Rough figures, taken from calculations and perturbed at random.

With approximate r2SCAN with HSE06 band edges, the Schottky barrier to the valence band for the YGa/AlGaAs2(110) interface (remark: this method failed its lab check) is about 1.29 eV.
[approximate HSE06 with spin–orbit coupling] The change in n-type Schottky barrier height for selenium replacing silicon at site 3 (surrounded by 4 Ti and 2 Si) in atomic plane 1 of sample 14 of an amorphous Ti0.50Si0.50 contact on silicon is about -0.14 eV.
Approximate DFT-r2SCAN activation barrier for 3D migration (upper bound) for interstitial tin (Sn_i) diffusion in monoclinic ZrO2 (neutral): about 2.9 eV.
The predicted conduction band offset Ec(Ge) − Ec(Si) for the interface of Ge on Si(110), using approximate DFT-HSE06, is -0.03 eV.
